Estimates, from a fitted model

# ML-estimated bandgap [electron volts]
As₂Li₂MnO₇ | 3.80
Hg₄Al₅CsSe₁₂ | 2.18
SrPtP₂O₈ | 2.50
EuNdSe₃ | 1.16
FeIn₂S₃.₅₆Se₀.₄₄ | 1.30
Cd0.5Zn0.5O [Fm-3m] | 2.85
SeO | 3.07
Ba5Se4S | 3.34
Ba₂.₉₄Sr₀.₀₆YRhO₆ | 2.36
Li₂ZrGeS₄ | 1.93
Rb2MgCr2Sn2O7 | 2.22
InRbSi₂S₆ | 3.08
AgNiVO₄ [Pnma] | 2.10
Al₂BP₃O₁₂ | 8.30
K6PO5Cl | 4.80
Cs4PtBi2Cl12 | 2.03
Al2LuTe3BS3 | 1.81
CsCa₀.₉₈Tm₀.₀₂Br₁.₉₉I₁.₀₁ | 5.83
Ba₀.₉₇Ni₀.₀₃AgAs | 0.64
Cs₂Si₁.₆Hg₃Ge₀.₄S₈ | 2.88
MoK₂F₆ | 2.41
ZrO₀.₀₆S₁.₉₄ | 1.84
CoTb₆Li₆S₁₃ | 1.96
ScSe₁.₆S₀.₄ | 1.06